ML-r²SCAN gives the cesium lanthanum beryllium hydride CsLaBe2H8 (P-3) a me* of 3.0 m_e.
ML-r²SCAN predicts that CuBe2GaS4 (I-4) has a me* of 0.54 m_e.
ML-r²SCAN gives ScMgNaTeSe2 (Imm2) a me* of 0.74 m_e.
ML-r²SCAN+U predicts that La14Zn7GaFe3Pt7O48 (Ama2) has a me* of 6.1 m_e.
ML-r²SCAN+U+rVV10 predicts that samarium(III) bromide (R-3) has a me* of 2.05 m_e.
ML-r²SCAN gives Tm2CaTe3S (P4_122) a me* of 0.40 m_e.
ML-r²SCAN+U predicts that Ba3NB3O9 (R-3) has a me* of 19.7 m_e.
ML-r²SCAN+rVV10 gives CdIn6Po10Se4 (Cmcm) a me* of 0.161 m_e.
ML-r²SCAN+rVV10 predicts that C15H16N2OS (P2_1) has a me* of 6.0 m_e.
ML-r²SCAN+U predicts that Li2CrO3 (Cmc21) has a me* of 7.0 m_e.
ML-r²SCAN+rVV10 gives the silver beryllium hafnium selenide Ag2BeHfSe4 (I-4) a me* of 0.80 m_e.
ML-r²SCAN predicts that Ru2Ba2Cs5IO14 (P-1) has a me* of 15.9 m_e.